Properties predicted by machine learning for real and hypothetical materials:

When BiSc0.5In0.5O3/Na0.5Ag0.5TaO3 on KTaO3(001) is calculated with an ML model of a dielectric-dependent hybrid with spin–orbit coupling (remark: this method failed a lab check), the conduction band offset of Na0.5Ag0.5TaO3 with respect to BiSc0.5In0.5O3 is -0.5 eV. We ran an ML model of a dielectric-dependent hybrid with spin–orbit coupling on the junction between β-Al1.25In0.25Ga0.5O3 and β-(Al0.625Ga0.375)2O3, strained to β-Ga2O3 (010) (remark: this method failed a lab check) and found that its conduction band offset of β-Al1.25Ga0.75O3 with respect to β-Al1.25In0.25Ga0.5O3 is 0.5 eV.